Machine-learning estimates, not calculations

## quartz-type germanium dioxide, Nb_{Ge}-P_{Ge}
estimated HSE06 results
remark: shallow levels aren't counted
transition level below conduction band (+2/+1): 1.69 eV

## m-hafnium oxide, Li_{Hf}-Mg_{Hf}
surrogate HSE06 results
remark: shallow levels aren't counted
transition level below conduction band (-1/-3): 3.97 eV

## carbon [#227], S_{C}-Naᵢ
ML-estimated HSE06 results
remark: shallow levels aren't counted
transition level below conduction band (+1/0): 1.71 eV